Machine-learning estimates, not calculations

ZB GaAs, 1NN complex of the Si-on-Ga substitution with the Fe_i defect by ML-estimated HSE06 (remark: shallow levels aren't counted) → thermodynamic charge transition level (+2/+1) from the valence band 0.37 eV
hexagonal La2O3, V_O defect directly beside Na on the La sublattice by ML-estimated HSE06 (remark: shallow levels aren't counted) → ε(0/-1) above the valence band maximum 4.14 eV
α-GaN, Hf on Ga's site next to interstitial N by surrogate HSE06 (remark: shallow levels aren't counted) → +2/+1 ionization level above the VBM 0.93 eV
cubic BN, nearest-neighbour configuration of Se on the N sublattice and Ge occupying one B site by ML-predicted HSE06 (remark: shallow levels aren't counted) → transition level above valence band (+2/0) 3.91 eV
monoclinic ZrO2 in P21/c, I substituting for O as a nearest neighbour of one As atom in place of a host Zr atom by estimated HSE06 (remark: shallow levels aren't counted) → transition level above valence band (-2/-3) 5.14 eV
beta-Si3N4 in P63/m, vacant nitrogen site beside phosphorus replacing a nitrogen atom by ML-HSE06 (remark: shallow levels aren't counted) → (0/-1) level measured from the valence band maximum 2.77 eV
2H-WSe2 in P63/mmc, complex of one Nb atom in place of a host W atom and K at a site normally held by W at nearest-neighbour separation by ML-predicted HSE06 (remark: shallow levels aren't counted) → transition level above valence band (0/-1) 0.55 eV
monoclinic HfO2, Ag substituting for Hf paired with Sn substituting for Hf by ML-estimated HSE06 (remark: shallow levels aren't counted) → transition level above valence band (0/-1) 0.88 eV
zinc-blende GaP in F-43m, C_P-P_i pair by ML-estimated HSE06 (remark: shallow levels aren't counted) → -1/-2 charge-state transition energy above the VBM 1.79 eV
wurtzite ZnO, Sn substituting for Zn with the Zn interstitial as its nearest neighbour by estimated HSE06 (remark: shallow levels aren't counted) → ε(+4/+2) − E_V 1.45 eV
θ-Al2O3 in C2/m, single Cl interstitial and the Si-on-Al substitution on neighbouring sites by ML-estimated HSE06 (remark: shallow levels aren't counted) → +2/+1 level, VBM-referenced 1.77 eV
B1 MgO, first-neighbour pair formed by one Ti atom in place of a host Mg atom and an interstitial Mn atom by ML-HSE06 (remark: shallow levels aren't counted) → (+1/0) level measured from the valence band maximum 4.97 eV
4H-SiC in P63mc, nearest-neighbour pair of substitutional Pd on the C site and one Nb atom in place of a host Si atom by estimated HSE06 (remark: shallow levels aren't counted) → thermodynamic +1/0 level above the valence band 1.42 eV
silicon, complex of tellurium at a silicon site and an iron atom at an interstitial site by estimated HSE06 (remark: shallow levels aren't counted) → thermodynamic +1/0 level above the valence band 0.89 eV
β-Ga2O3, extra, interstitial Li atom beside interstitial Cl by ML-predicted HSE06 (remark: shallow levels aren't counted) → thermodynamic charge transition level (+1/0) from the valence band 3.04 eV
c-In2O3, nearest-neighbor pair of Si at an O site and P substituting for In by surrogate HSE06 (remark: shallow levels aren't counted) → ε(+4/+2) above the valence band maximum 1.71 eV